compound & symmetry & method & ideal solar conversion efficiency of a 0.5 micron thick PV cell without phonon-assisted absorption [%] \\
\hline
Ba2CaTe3 & Immm & ML-r²SCAN shifted to the HSE06 gap+SOC & 9.2 \\